Surrogate-model predictions

Crystal, Method, Remark, Interface separation energy [J m-2]
LaZn(110) [Pm-3m]/TiO(20-1) [C2/m] junction, ML-r²SCAN+rVV10, -, 1.7
Ag(110) [Fm-3m]/ThCl4(001) [I4_1/amd] junction, ML-r²SCAN+rVV10, this method failed a lab check: work of separation, 0.5